At the ML-r²SCAN+rVV10 level, the indium–lanthanum anti-site defect pair in InSc$_{2}$La$_{5}$Se$_{3}$S$_{8}$ (P-1, No. 2) (charge: 0) shows a swap energy ΔE$_{swap}$ for two nearby atoms of 1.2 eV. At the ML model of the study of adsorption in HSE06+D4 (starting from r²SCAN's structures) level, Mg$_{5}$B$_{2}$(20-1) surface (C2/c, No. 15) shows an adsorption energy of chlorine from HSE06 with the D4 dispersion correction of -2.3 eV. At the ML-r²SCAN+rVV10 with HSE06 band edges level, Ru(0001) on ScPO4(100) (zircon structure) shows a Φ$_{Bn}$ of 2.3 eV. At the ML-r²SCAN level, the Nb$_{4}$N$_{5}$–cadmium telluride (001) interface shows an interfacial energy per unit area (γ$_{int}$) of 1.3 J/m². At the ML-r²SCAN level, the Cu host with Au solute at T = 400 K shows an intergranular segregation free energy of -0.3 eV. At the ML-r²SCAN level, SrB$_{5}$O$_{7}$F$_{3}$ (P6$_{3}$mc, No. 186) shows a heat of formation of -2.9 eV atom⁻¹. At the ML-r²SCAN level, the amorphous hafnium oxide/largely disordered Pb$_{3}$Ir interface, with 7 O/nm² at the interface (remark: a learned potential made the glass) shows an ideal work of separation with unrelaxed surfaces of 2.2 J/m². According to ML-HSE, a-Ga$_{10}$Ge$_{37}$Te$_{33}$Se$_{20}$ (remark: a learned potential made the glass) has an estimated gap without tail states of 1.5 eV. According to ML-r²SCAN, AuCa on amorphous ZrO2 (remark: a learned potential made the glass; this method failed a lab check) has a gate electrode EWF of 3.6 eV. At the ML-r²SCAN level, ZnCo$_{4}$Si$_{6}$ (I-42m, No. 121) shows a heat of formation of -0.3 eV atom⁻¹. At the ML-r²SCAN level, K$_{3}$SbSeS$_{3}$ (Cmc2$_{1}$, No. 36) shows a heat of formation of -1.1 eV atom⁻¹. At the ML-r²SCAN level, the tantalum disilicide–diamond(110) interface shows an interfacial energy per unit area (γ$_{int}$) of 4.2 J/m². At the ML-r²SCAN with HSE06 band edges level, $\mathrm{H_{i}}$ in Zn$_{2}$MoO$_{7}$Te (P2$_{1}$, No. 4) (remark: further charges may be stable) shows an ε(0/+1) − E$_{v}$ of 3.6 eV. At the ML-r²SCAN+rVV10 level, amorphous As8Ga13S79 (remark: a learned potential made the glass) shows an energy of formation of -0.2 eV atom⁻¹. At the ML-r²SCAN+rVV10 level, a-Ge$_{80}$Sb$_{20}$ (at.%) (remark: a learned potential made the glass) shows a density of 5.5 g/cm³. According to ML-r²SCAN+rVV10 with HSE06 band edges, the vanadium(110)–orthorhombic perovskite-structured calcium stannate (001) interface has a Φ$_{Bn}$ of 0.1 eV. At the ML-r²SCAN+U, with HSE06's ε∞ level, Ni$_{2}$SiO$_{4}$ (nickel(II) orthosilicate) (Pnma, No. 62) shows a static ε$_{r}$ of 7. At the ML-r²SCAN level, neutral $\mathrm{V_{Cd}}$ in CdAg$_{2}$GeS$_{4}$ (Pc, No. 7) (Cd-rich) shows a formation energy of 3.3 eV. According to ML-r²SCAN with HSE06 band edges, the tungsten digermanide–AlGaN$_{2}$(000-1) interface (remark: this method failed a lab check) has a Φ$_{Bn}$ of 1.5 eV. According to ML-r²SCAN+rVV10, TbAl3Cl12 (P3_112) has a heat of formation of -2.0 eV atom⁻¹. According to ML-r²SCAN+rVV10 with HSE06 band edges, sodium azide (01-12) grown on SrN$_{2}$O$_{6}$(100) has a valence-band offset (NaN$_{3}$ minus SrN$_{2}$O$_{6}$) of 2.7 eV. According to ML-HSE06 with spin–orbit coupling, InAs/In0.25Al0.0625Ga0.6875Sb on InAs0.5P0.5(001) (remark: this method failed a lab check) has a valence-band offset (InAs minus In$_{0.25}$Al$_{0.0625}$Ga$_{0.6875}$Sb) of -0.7 eV. At the ML-HSE level, $\mathrm{N_{i}}$ in CdSiN$_{2}$ (Pna2$_{1}$, No. 33) (remark: further charges may be stable) shows an ε(0/+1) − E$_{v}$ of 1.7 eV. According to ML-r²SCAN, the (110) surface of CrCo4Al5 (P4/mmm) has an adsorption energy E$_{ads}$ of F at the r2SCAN level of -1.2 eV. At the ML-r²SCAN level, Sn$_{5}$Sb$_{4}$Te (Immm, No. 71) shows a plasma frequency of 7.6 eV. According to ML-r²SCAN, CrY$_{3}$B$_{7}$ (Cmcm, No. 63) has an estimated E$_{g}$ of 0.0 eV. According to ML-r²SCAN, the Re$_{3}$B–silicon(111) interface, with interfacial Li has an interfacial energy per unit area (γ$_{int}$) of 1.0 J/m². According to ML-r²SCAN, the (010) surface of Ca5Np4Ge10 (Cmmm) has a surface energy γ of 0.7 J/m². According to ML-r²SCAN, the zirconium–scandium anti-site defect pair in Zr$_{2}$Hf$_{3}$Sc (P6mm, No. 183) (charge: 0) has a swap energy ΔE$_{swap}$ for two nearby atoms of 0.3 eV. According to ML-r²SCAN, the WNi$_{4}$–aluminum phosphide (001) interface has an interfacial energy per unit area (γ$_{int}$) of 0.7 J/m². At the ML-r²SCAN level, Pb$_{3}$Fe$_{2}$Mn(0001) surface (P-3m1, No. 164) shows a surface energy γ of 0.4 J/m². According to ML-r²SCAN+rVV10 with HSE06 band edges, rhombohedral indium monoselenide (0001) contacted by FeAl$_{3}$Si$_{2}$(001) (remark: this method failed a lab check) has a Φ$_{Bn}$ of 0.2 eV.